Estimates, from a fitted model

For each compound: ML-estimated lattice constant c [Å]; ML-estimated volume per atom [Å³]; ML-estimated bulk modulus K [GPa]
DyBi2I0.01Br0.99O4 (P4/mmm) | 8.8 17.21 75
MnSbN0.3O1.7I (I4/mmm) | 11.7 21.3 35.1
TbMn6Hg6 (P6/mmm) | 4.19 18.62 75
Os4CoPB2 (I4/mcm) | 7.2 11.31 317
NaZnFeF6 (P42/mnm) | 9.0 12.43 59
Sr3O4 (P42/mbc) | 8.4 16.43 87
Ce2CuO4 (I4/mmm) | 13.4 13.43 145
CaYbSn2Al2O2N5 (P63mc) | 12.9 12.58 146